Note: every value here is a machine-learned estimate of the named method's result; none was calculated or measured. Some random noise has been added.

Within the estimated r2SCAN approximation, the minimum segregation energy (interface minus semiconductor interior, at the most favourable site) for the Li_i defect sitting between the NbRh3 film and the Si(001) surface (remark: an idealized interface) takes the value -1.0 eV.
We consider a single Li interstitial at the interface that Si(111) forms with Pt (remark: an idealized interface), for which the estimated r2SCAN best-site segregation energy is about -0.8 eV.
The estimated r2SCAN value of the interface segregation energy (referenced to the dopant inside the semiconductor, negative if the best interface site attracts it) for a substitutional As atom at the Si(001) face beneath a layer of amorphous SiO2 (remark: an idealized interface; a learned potential made the glass) is -0.5 eV.
The estimated r2SCAN data give the best-site segregation energy (interface minus semiconductor interior) for a single Nb interstitial placed at the Sc3Si5-on-Ge(001) interface (remark: an idealized interface) as -2.3 eV.
We consider the Li/Si(111) heterointerface hosting the F_i defect (remark: an idealized interface), for which the estimated r2SCAN segregation energy (minimum dopant energy over interface sites minus its energy within the semiconductor) is about -4.07 eV.
